Formula  Symmetry  Functional  Remark  Result
amorphous Sn64Bi29Zn7 oxide  -  ML-r2SCAN+rVV10  a learned potential made the glass  formation energy -1.7 eV/atom
amorphous SiO2/HfO2 with an oxide layer of 75% Ge and 25% Ti  -  ML-r2SCAN  a learned potential made the glass; this method failed a lab check; the HfO2 is largely crystalline  threshold shift -0.07 V
a-Ta-Bi-Si-La-O (cation ratio Ta:Bi:Si:La = 45:25:15:15)  -  ML-r2SCAN with HSE06's shift  a learned potential made the glass; this method failed a lab check  estimated Tauc gap 4.3 eV
Ni11VO24  P42/m, No. 84  ML-r2SCAN+U  -  hole mass 8 m_e